Machine-learning estimates, not calculations

PdAs2(110) on top of Re(10-10) by ML-r²SCAN+rVV10 => work of separation 3.04 J/m2
P4/mmm TiAl(101) on F-43m CuCl(111)A by ML-r²SCAN+rVV10 (remark: this method failed a lab check: work of separation) => work of separation 1.11 J/m2
Zn(0001) on Sn-ended Ti2SnC(0001) (211 MAX structure) by ML-r²SCAN+rVV10 (remark: this method has passed no lab check, and failed one on pairs that react) => work of separation 1.13 J/m2
Cu(111) on top of VIr3(111) by ML-r²SCAN+rVV10 => work of separation 4.04 J/m2